Machine-learning estimates:

We ran ML-DFT-r2SCAN on Hg3S8Sr9Ta9 (#6) and found that its predicted VBM–CBM gap is 0.00 eV.